Predictions of a model fitted to DFT for materials that may not exist.

ML-r2SCAN+U shifted to the HSE06 gap gives NaFe$_3$(AsO$_4$)$_3$ (#15) an E$_{onset}$ (direct absorption, α = 10/μm) of 2.51 eV.